Estimates for ideal, clean interfaces

Crystal & Theory & Remark & Interfacial work of separation [J/m2] \\
\hline
hexagonal AgCoO$_2$ (0001) with a tetragonal Na$_2$HgO$_2$ (001) overlayer & ML-predicted r2SCAN+rVV10 & - & 1.01 \\
tetragonal Y$_2$BiO$_2$ (101) with an orthorhombic WTe$_2$ (001) overlayer & ML-predicted r2SCAN+rVV10 & - & 0.67 \\
cubic YN (100) with a body-centered cubic Na (110) overlayer & ML-predicted r2SCAN+rVV10 & this method failed a lab check: work of separation & 0.56 \\
K (110)/orthorhombic perovskite-type LaInO$_3$ (010) & ML-predicted r2SCAN+rVV10 & this method failed a lab check: a work of adhesion's change between two substrates & 2.21 \\
orthorhombic ZrGeTe$_4$ (010) with a cubic TiIr$_3$ (100) overlayer & ML-predicted r2SCAN+rVV10 & this method failed a lab check: work of separation & 2.46 \\
Im-3m Na(100) on P63/mmc Co(10-10) & ML-predicted r2SCAN+rVV10 & - & 1.57 \\
Pnnm CuSe2(010) on P-3m1 MgI2(0001) & ML-predicted r2SCAN+rVV10 & this method failed a lab check: work of separation & 0.21 \\
antifluorite Ir$_2$P (111) with an α-W (110) overlayer & ML-predicted r2SCAN+rVV10 & - & 4.6 \\
cubic CoAl (100) with a hexagonal Ru$_2$B$_3$ (10-12) overlayer & ML-predicted r2SCAN+rVV10 & - & 5.62 \\
cubic CdTe (110) with a cubic LaAlO$_3$ (110) overlayer & ML-predicted r2SCAN+rVV10 & - & 0.46 \\
Fm-3m HoS(100) on Aem2 Ta3S2(010) & ML-predicted r2SCAN+rVV10 & - & 0.84 \\
cubic InAs (110) with an orthorhombic Zn$_2$SnO$_4$ (001) [spinel (100)] overlayer & ML-predicted r2SCAN+rVV10 & - & 1.03 \\
bcc Cr (100) with a L21 Co$_2$MnSn (100) overlayer & ML-predicted r2SCAN+rVV10 & - & 4.77 \\
Pnma TiSi(110) on R-3m As(0001) & ML-predicted r2SCAN+rVV10 & - & 0.98 \\
Fm-3m Ag(111) on I4/mmm Sr3Ti2O7(001) & ML-predicted r2SCAN+rVV10 & this method failed a lab check: work of separation & 0.7 \\
L12 ScRh$_3$ (111) with a Fe2P-type Pd$_2$Si (0001) overlayer & ML-predicted r2SCAN+rVV10 & - & 3.65 \\